- LaTiOSe2 (C2/m): ML-r2SCAN+U effective mass (holes) 3.5 mₑ
- ClMg2Sb (I4_1/amd), (001) facet: ML-r2SCAN meta-GGA surface energy σ 0.33 J/m^2
- InAl2CrSe6 (C2/c), (11-2) surface, from the bulk band edges: ML-HSE06 hybrid DFT ionisation energy 6.30 eV
- palladium containing dissolved oxygen at 600 kelvin: ML-r2SCAN meta-GGA grain-boundary segregation free energy ΔG_seg -0.55 eV
- Bi3TeTh2 (Fd-3m): ML-r2SCAN meta-GGA B_0 63 GPa
- RbAlF4(001)/hexagonal ZnSe(10-10): ML-r2SCAN+rVV10 with HSE06 band edges ΔE_v (RbAlF4 relative to ZnSe) -1.34 eV
- layered boron nitride-structured BN(0001)/Tl(0001) interface: ML-r2SCAN+rVV10 (remark: this method failed a lab check) separation work 0.34 J/m^2
- MgNb2O9Ra3 (P-3m1): ML-r2SCANh clamped-ion dielectric permittivity ε(∞) 4.36